These calculated values have been blurred a little, so none is exact

We ran approximate HSE06 on a vacancy of Ga next to a vacancy of N in α-GaN (remark: a lower state of v_Ga–v_N(+2) may be missing) and found that its thermodynamic +2/+1 level above the valence band is 0.57 eV.